Machine-learning estimates, not calculations

Task: estimate the ML-predicted r2SCAN+rVV10 result for a film of P-3m1 Ti2O(10-10) on P63/mmc WSe2(0001) (remark: this method failed a lab check: work of separation).
Answer: work of separation W_sep 1.68 J/m^2